Compound & Symmetry & Case & Method & Remark & Result \\
\hline
amorphous SiO$_2$/HfO$_2$ stack with an oxide layer whose cations are 75% barium and 25% protactinium & - & - & ML-r2SCAN & a learned potential made the glass; this method failed a lab check; the HfO2 is largely crystalline & V$_{th}$ shift -1.038 V \\
ordered SnTe$_{0.25}$Se$_{0.75}$(110) slab & Cmc2$_1$, No. 36 & - & ML-r2SCAN+rVV10 & - & ionization potential 4.74 eV \\
amorphous Al$_2$O$_3$-MgO-SiO$_2$-Ta$_2$O$_5$ (32.7 mol% SiO$_2$, 22.9 mol% Al$_2$O$_3$ and 7.8 mol% Ta$_2$O$_5$, balance MgO) & - & - & an ML model of a learned potential & - & ρ 3.54 g/cm3 \\
Ni4Te3SO12 & C2/m & - & ML-r2SCAN+rVV10 & - & effective hole mass 4.3 m0 \\
Si$_{0.09375}$Ge$_{0.90625}$/Si$_{0.5}$Ge$_{0.5}$ interface grown on Si(110) & - & - & ML-HSE06 + spin-orbit coupling & this method failed a lab check & E$_c$(second layer) - E$_c$(first layer) -0.04 eV \\
Si$_3$SnGe$_3$Pb(001) slab & Pmm2, No. 25 & - & ML-r2SCAN+rVV10 & - & surface energy per unit area 0.68 J m⁻² \\
Ga$_{17}$RuN$_{18}$ & P$\bar{6}$m2, No. 187 & - & ML-HSE06+D3 & - & estimated band gap E$_g$ 1.57 eV \\
β-ferric molybdate(100) slab & - & - & ML-r2SCAN & - & ionization potential 8.10 eV \\
Sc$_2$Si$_4$O$_{11}$ & Cm, No. 8 & - & ML-r2SCAN & - & effective hole mass 6.4 m0 \\
PuMnGe & Pmn2$_1$, No. 31 & neutral germanium vacancy, Ge-rich & ML-r2SCAN & - & E$_f$ 2.63 eV \\
La$_3$ZnBi$_5$(10$\bar{1}$0) slab & P6$_3$/mcm, No. 193 & - & ML-PBEsol & - & workfunction 3.73 eV \\
In$_2$HfTe$_4$ & C2/m, No. 12 & - & ML-r2SCAN+rVV10 & - & shear modulus G 15.6 GPa \\
β-Al$_{0.75}$In$_{0.25}$GaO$_3$/β-Al$_{0.5}$In$_{0.5}$GaO$_3$ interface grown on β-Al$_{0.5}$Ga$_{1.5}$O$_3$($\bar{2}$01) & - & - & an ML model of a dielectric-dependent hybrid + spin-orbit coupling & this method failed a lab check & E$_c$(second layer) - E$_c$(first layer) -0.45 eV \\
Cd(10$\bar{1}$0) contact to 1L h-BN & - & - & ML-r2SCAN+rVV10 with HSE06 band edges & this method failed a lab check & Schottky barrier to the conduction band 2.71 eV \\
ordered CaTe$_{0.5}$S$_{0.5}$ & P6$_3$/mmc, No. 194 & - & ML-G0W0 with spin-orbit coupling & - & estimated band gap E$_g$ 2.74 eV \\
Pnma SrNbO3(100) on P63/mmc TlInS2(0001) & - & - & ML-r2SCAN+rVV10 with HSE06 band edges & this method failed a lab check & Schottky barrier to the conduction band -0.50 eV \\
Cr (chromium) & P6$_3$/mmc, No. 194 & dilute-limit Cu incorporation & ML-r2SCAN & - & dissolution energy from the elemental solute 0.60 eV \\
Ta$_2$GaAsO$_9$ & P2$_1$, No. 4 & - & ML-r2SCAN & - & static ε$_r$ 24.9 \\
SiPt$_5$(131) slab & Cmmm, No. 65 & - & ML-r2SCAN & - & r2SCAN-calculated hydrogen adsorption energy ΔE_H -0.61 eV \\
Rb$_2$Te$_6$UY$_2$ & No. 12 & - & ML-r2SCAN & - & high-frequency dielectric constant ε$_∞$ (r2SCAN) 5.77 \\
amorphous Ga$_{28}$Sb$_{16}$Te$_{56}$ & - & - & ML-r2SCAN+rVV10 & a learned potential made the glass & Young's modulus 26.3 GPa \\
amorphous Sc45Si25Al23Ti7 oxynitride with 25% N & - & - & an ML model of a learned potential & - & ρ 3.36 g/cm3 \\
KCaP$_3$O$_9$ & Pnma, No. 62 & - & ML-r2SCAN+rVV10 & - & K$_0$ 40.2 GPa \\
amorphous Al$_{32}$Ni$_{16}$W$_{52}$ & - & - & ML-r2SCAN & a learned potential made the glass & energy of formation from the elements 0.10 eV per atom \\